Learned estimates of DFT results for materials that may not exist:

[ML-r2SCAN+rVV10] amorphous Ag6S41Te53 (remark: a learned potential made the glass): ρ = 4.86 g/cm³
[ML-r2SCAN+rVV10] amorphous Hf42Ta30Ti28 oxide (remark: a learned potential made the glass): ρ = 7.52 g/cm³
[ML-r2SCAN+rVV10] amorphous Hf0.72Si0.19Al0.09O0.567N0.925 (remark: a learned potential made the glass): ρ = 8.49 g/cm³
[ML-r2SCAN+rVV10] amorphous 50.7SiO2-20.7Al2O3-12.7B2O3-16SrO (mol%) (remark: a learned potential made the glass): ρ = 2.67 g/cm³
[ML-r2SCAN+rVV10] amorphous La34Si30Al25Mg11 oxide (remark: a learned potential made the glass): ρ = 4.25 g/cm³
[ML-r2SCAN+rVV10] amorphous 96Al2O3-4Ta2O5 (mol%) (remark: a learned potential made the glass): ρ = 3.50 g/cm³
[ML-r2SCAN+rVV10] amorphous 34.2Al2O3-52.3SiO2-13.4MgO (mol%) (remark: a learned potential made the glass): ρ = 2.75 g/cm³
[ML-r2SCAN+rVV10] amorphous Mg73Mo27 oxide (remark: a learned potential made the glass): ρ = 4.29 g/cm³